Compound, Symmetry, Functional, Specific heat at constant volume at 298 K [kJ/(kg K)]
Al8F25, "P-42m, No. 111", ML-DFT-r2SCAN, 0.899